# ML estimates for possibly hypothetical materials (not simulated directly)

[ML-DFT-r2SCAN] Rh4CrAl12Hf [Imm2, no. 44]: formation enthalpy = -0.66 eV atom⁻¹
[ML-DFT-r2SCAN] Cr2Al10HoGe10 [Fd-3m, no. 227]: formation enthalpy = -0.09 eV atom⁻¹
[ML-DFT-r2SCAN] NiCo2Nb [R-3m, no. 166]: formation enthalpy = -0.10 eV atom⁻¹
[ML-DFT-r2SCAN] Rh3Ru4Zn5LiSe [P21/m, no. 11]: formation enthalpy = -0.24 eV atom⁻¹
[ML-DFT-r2SCAN] Ca3Sr2Si2N6 [C2/c]: formation enthalpy = -1.29 eV atom⁻¹
[ML-r2SCAN+rVV10] Ca2Te3PdAu [Cm, no. 8]: formation enthalpy = -1.04 eV atom⁻¹
[ML-DFT-r2SCAN] CoV2Ti8 [C2/m, no. 12]: formation enthalpy = -0.01 eV atom⁻¹
[ML-DFT-r2SCAN] AlLa2O4 [P21/c, no. 14]: formation enthalpy = -3.44 eV atom⁻¹